{"compound": "Ru impurity in Ti at T = 450 K", "method": "ML-r2SCAN", "GB segregation free energy [eV]": -0.53}
{"compound": "SnSe(010) [Cmcm] grown on tetragonal Bi₂O₂Se(101)", "method": "ML-r2SCAN+rVV10 with HSE06 band edges", "VBO (SnSe − Bi₂O₂Se) [eV]": 1.04}
{"compound": "manganocolumbite (manganese niobate)", "system": "migration of the Mn vacancy, ion charge: 2, path: the easiest", "method": "ML-r2SCAN+U on a learned potential's paths", "migration energy barrier [eV]": 1.46}
{"compound": "LaCoGeH", "space_group": "P2/m", "method": "ML-PBEsol", "estimated energy gap [eV]": 0.00}
{"compound": "LaSc₀.₅Lu₀.₅O₃/LaYO₃, (001) orientation, at the in-plane lattice constant of PbHf₀.₂₅Sn₀.₇₅O₃", "method": "an ML model of a dielectric-dependent hybrid with spin–orbit coupling", "remark": "this method failed a lab check", "CBO (LaYO₃ − LaSc₀.₅Lu₀.₅O₃) [eV]": 0.36}
{"compound": "Pt1 Sb1 Si1", "space_group": "Pbca", "system": "V_Si center", "method": "ML-HSE06", "remark": "further charges may be stable", "acceptor ionization energy (1−/0) [eV]": 0.23}
{"compound": "C20H18Cr", "space_group": "P21/c", "method": "ML-r2SCAN+rVV10", "estimated energy gap [eV]": 1.87}
{"compound": "PbMn3(P2O7)2", "space_group": "P4/n", "method": "ML-r2SCAN+U", "formation energy from the elements [eV per atom]": -2.40}
{"compound": "crystalline Zr3YN4 on amorphous Al2O3", "method": "ML-r2SCAN", "remark": "a learned potential made the glass; this method failed a lab check", "Φ_m,eff [eV]": 3.03}
{"compound": "Ba1 Be2 Bi2 F2 O6 Zn1", "space_group": "P3̄", "system": "temperature: 300 K", "method": "ML-r2SCAN", "isotopically pure lattice thermal conductivity [W m-1 K-1]": 2.27}
{"compound": "Ge1 Si7", "space_group": "P4̄3m", "system": "Bi_Ge center", "method": "ML-HSE06", "remark": "further charges may be stable", "(0/1+) donor level above the valence band [eV]": 0.91}
{"compound": "Cu2HgTeSe3S", "space_group": "Cm", "system": "Sb on Te's site", "method": "ML-HSE06", "remark": "further charges may be stable", "acceptor ionization energy (1−/0) [eV]": 0.09}
{"compound": "tetragonal dichromium boride", "system": "neutral V_B center, B-rich", "method": "ML-r2SCAN", "defect formation energy [eV]": 2.80}
{"compound": "Ge1 Se1 Y2", "space_group": "I4₁/amd", "system": "neutral V_Se center, Se-rich", "method": "ML-r2SCAN+rVV10", "defect formation energy [eV]": 5.04}
{"compound": "Ga7AlSb8", "space_group": "F-43m", "method": "ML-GW (G0W0@r2SCAN)", "estimated energy gap [eV]": 0.91}
{"compound": "Ce(111) on LiYF4(112) (scheelite structure)", "method": "ML-r2SCAN+rVV10", "remark": "this method failed a lab check", "work of interfacial separation per unit area [J m⁻²]": 0.74}